Surrogate-model predictions

| Formula | Theory | Remark | Work of separation [J/m²] |
|---|---|---|---|
| I4/mmm In (110) on top of R-3m BaSiF6 (11-20) | ML-predicted r2SCAN+rVV10 | this method failed a lab check: work of separation | 0.25 |
| Fm-3m Mg2Ge (110) on top of P-3m1 Tm2O2S (0001) | ML-predicted r2SCAN+rVV10 | - | 1.19 |
| P42/mnm RuO2 (100) on top of Fm-3m ZrO2 (110) | ML-predicted r2SCAN+rVV10 | this method failed a lab check: work of separation | 1.49 |
| I-4 ZnAl2Te4 (100) on top of F-43m TiNiSn (100) | ML-predicted r2SCAN+rVV10 | - | 1.35 |
| Fm-3m RaF2 (111) on top of P63/mmc BN (0001) | ML-predicted r2SCAN+rVV10 | - | 0.65 |
| I4/mmm XeF2 (101) on top of P4/nmm NdSF (001) | ML-predicted r2SCAN+rVV10 | - | 0.68 |
| R-3c Ba3W2O9 (11-20) on top of Pbcn AlTaO4 (001) | ML-predicted r2SCAN+rVV10 | - | 0.64 |
| P6422 TaSi2 (10-10) on top of R-3m NaLuS2 (0001) | ML-predicted r2SCAN+rVV10 | this method failed a lab check: work of separation | 1.13 |
| P42/nmc HfO2 (001) on top of P-3m1 MgI2 (0001) | ML-predicted r2SCAN+rVV10 | - | 0.25 |
| Cu(001) on WSi2(101) (molybdenum disilicide structure) | ML-predicted r2SCAN+rVV10 | this method has passed no lab check, and failed one on pairs that react | 3.23 |
| Fm-3m ErSb (100) on top of Pm-3n W (110) | ML-predicted r2SCAN+rVV10 | - | 2.66 |
| P63/mmc NiSb (10-11) on top of I4/mcm Ta2B (001) | ML-predicted r2SCAN+rVV10 | - | 3.7 |
| Pm-3m SrTl(100) on Cmcm La3TaO7(001) | ML-predicted r2SCAN+rVV10 | this method failed a lab check: work of separation | 0.71 |
| P63/mmc Co (0001) on top of R-3m RbSmS2 (10-14) | ML-predicted r2SCAN+rVV10 | this method failed a lab check: work of separation | 1.41 |
| Cmcm ScGe (001) on top of Pbcn Mo2C (010) | ML-predicted r2SCAN+rVV10 | - | 3.32 |
| P-3m1 Sb2Te (0001) on top of P21/c MoO2 (10-1) | ML-predicted r2SCAN+rVV10 | - | 0.34 |
| P-421c Pd4Se (001) on top of P213 PdGa (100) | ML-predicted r2SCAN+rVV10 | - | 3.31 |
| I4/m Ti5Te4 (110) on top of P4/mbm Nb3Si2 (111) | ML-predicted r2SCAN+rVV10 | - | 1.99 |
| Pbam Ru5Si3 (110) on top of P63/mmc Co (10-10) | ML-predicted r2SCAN+rVV10 | - | 4.46 |
| P4/mcc TaTe4(110) on P4/mbm Hf3Ge2(100) | ML-predicted r2SCAN+rVV10 | - | 2.01 |
| R-3m B (01-12) on top of Pnna GeAsSe (001) | ML-predicted r2SCAN+rVV10 | - | 1.95 |
| P4/nmm ZrSiS(001) on Fd-3m YNi2(100) | ML-predicted r2SCAN+rVV10 | - | 2.13 |
| Fd-3m LaNi2(111) on P63/mmc Pt2B(0001) | ML-predicted r2SCAN+rVV10 | - | 3.52 |
| P63/mmc Cd (10-10) on top of P4/mbm Nb3B2 (111) | ML-predicted r2SCAN+rVV10 | - | 2.57 |
| Pt (111) in contact with Mo-terminated Mo2B (001) | ML-predicted r2SCAN+rVV10 | this method has passed no lab check, and failed one on pairs that react | 5.8 |
| P-3m1 Pr2O3 (01-11) on top of Fm-3m CeO2 (111) | ML-predicted r2SCAN+rVV10 | - | 1.65 |
| Zr (0001) in contact with baddeleyite-structured ZrO2 (001) | ML-predicted r2SCAN+rVV10 | this method failed a lab check: a work of adhesion's change between two substrates | 2.73 |
| P63/mmc Pr (0001) on top of P-3m1 Sb2Te (0001) | ML-predicted r2SCAN+rVV10 | - | 1.84 |
| Pm-3m TaIr3 (100) on top of Pnma PdSi (011) | ML-predicted r2SCAN+rVV10 | - | 4.14 |
| C2/m CuAl (10-1) on top of Immm Ti3B4 (001) | ML-predicted r2SCAN+rVV10 | - | 3.08 |
| Fm-3m TiN (100) on top of Pm-3m ErMg (100) | ML-predicted r2SCAN+rVV10 | - | 2.03 |
| I4/mcm Ni2B(211) on Fm-3m YSe(100) | ML-predicted r2SCAN+rVV10 | - | 2.26 |